{"compound": "a-Co-Fe-B-Mo (24 at.% Fe, 18 at.% B and 13 at.% Mo, balance Co)", "method": "ML-r2SCAN", "remark": "a learned potential made the glass", "gravimetric density [g/cm3]": 8.38}
{"compound": "amorphous Al2O3-Ta2O5-HfO2 (molar ratio 41.5:28:30.5)", "method": "ML-r²SCAN+rVV10", "remark": "a learned potential made the glass", "formation energy per atom [eV per atom]": -3.23}
{"compound": "MgSe (magnesium selenide)", "space_group": "R3m, no. 160", "method": "ML-r²SCAN+rVV10", "electron effective mass m* [m0]": 0.224}
{"compound": "MnTi3O6", "space_group": "I41/amd", "system": "(101) surface", "method": "ML-r2SCAN", "surface energy [J/m2]": 1.11}
{"compound": "HfTi3CN3", "space_group": "Pm-3m, no. 221", "method": "ML-r2SCAN", "estimated electronic band gap [eV]": 0.00}
{"compound": "(01-12) Fe5Pt2 surface", "space_group": "R-3m, no. 166", "method": "ML-r2SCAN", "work function Φ [eV]": 4.43}
{"compound": "Mg3CdGa2Ag2S8", "space_group": "I-42m", "system": "Ag migration by the interstitial mechanism, charge: 1, path: the easiest", "method": "ML-HSE06 on a learned potential's paths", "activation energy for migration [eV]": 0.21}
{"compound": "TaW2B3", "space_group": "Cmcm", "method": "ML-r2SCAN", "estimated electronic band gap [eV]": 0.00}
{"compound": "(010) Lu3SiSe2 surface", "space_group": "Immm, no. 71", "method": "ML-r2SCAN", "work function Φ [eV]": 3.02}
{"compound": "non-crystalline NbZrZnTiON (24.2 at.% Nb, 6.5 at.% Zr, 4.3 at.% Zn, 1.1 at.% Ti, 32 at.% O and 32 at.% N)", "method": "ML-r²SCAN+rVV10", "remark": "a learned potential made the glass", "formation energy per atom [eV per atom]": -2.05}
{"compound": "Bi2O2Se(112)/rhombohedral Ga2O3(0001) interface", "method": "ML-r²SCAN+rVV10", "remark": "this method failed a lab check", "interface separation energy [J/m2]": 1.17}
{"compound": "largely disordered AgPb/amorphous HfO2 gate stack, with 2 O/nm² at the interface", "method": "ML-r2SCAN", "remark": "a learned potential made the glass", "work per unit area to separate the interface without relaxation [J/m2]": 1.59}
{"compound": "Cs2YNpSe4", "space_group": "P2/m, no. 10", "method": "ML-r²SCAN+rVV10", "electron effective mass m* [m0]": 0.46}
{"compound": "Na3Tm2InSe6", "space_group": "C2/m", "system": "H on Se's site", "method": "ML-r²SCAN+rVV10 with HSE06 band edges", "remark": "further charges may be stable; 4f levels left out", "(0/1−) level relative to the valence band maximum [eV]": 1.62}
{"compound": "Ti5In7Ni3", "space_group": "Pm-3m, no. 221", "method": "ML-r2SCAN", "plasma frequency ωp [eV]": 2.02}
{"compound": "CoFeNb2Te4", "space_group": "P3m1", "method": "ML-r2SCAN", "remark": "without LO-TO splitting", "top zone-centre optical mode [cm^-1]": 283}
{"compound": "Nb3TeI4Cl3", "space_group": "P3m1, no. 156", "method": "ML-r²SCAN+rVV10", "electron effective mass m* [m0]": 2.47}
{"compound": "(110) BaSrIn2Se5 surface", "space_group": "Pca2_1, no. 29", "method": "ML-r2SCAN", "E_vac − E_VBM [eV]": 5.32}
{"compound": "(110) Ni2NbSb surface", "space_group": "Fm-3m, no. 225", "method": "an ML model of the study of adsorption in HSE06+D4 (starting from r²SCAN's structures)", "oxygen adsorption energy E_ads at the HSE06-D4 level [eV]": -1.46}
{"compound": "crystalline NbTiN2 on amorphous Al2O3 with 4.5 O/nm² between them", "method": "ML-r2SCAN", "remark": "a learned potential made the glass", "work per unit area to separate the interface without relaxation [J/m2]": 3.78}
{"compound": "Cs2Mo4O13 (caesium tetramolybdate)", "space_group": "P-1, no. 2", "system": "O on the Mo site", "method": "ML-DD-RSH-CAM", "remark": "further charges may be stable", "(0/1−) level relative to the valence band maximum [eV]": 3.44}
{"compound": "PbAuScTe3", "space_group": "P2_1/m, no. 11", "method": "ML-r²SCAN+rVV10", "hole mass [m0]": 0.41}
{"compound": "Pt3In on GaAs(100)", "method": "ML-r²SCAN with HSE06 band edges", "remark": "this method failed a lab check", "Schottky barrier height for electrons [eV]": 0.72}
{"compound": "Hf4Mn3Ru", "space_group": "P4/mmm, no. 123", "method": "ML-r2SCAN", "plasma frequency ωp [eV]": 3.62}